Machine-learning estimates for known or invented materials

ML-r2SCAN with HSE06 band edges predicts that interstitial N in Hf4Ga17N7O23 (P21/c) (remark: further charges may be stable) has a (+1/0) defect level above the top of the valence band of 1.6 eV.

ML-HSE06 predicts that Dy on Sr's site in SrZnO2 (Pnma) (remark: further charges may be stable; 4f levels left out) has a (+1/0) defect level above the top of the valence band of 3.8 eV.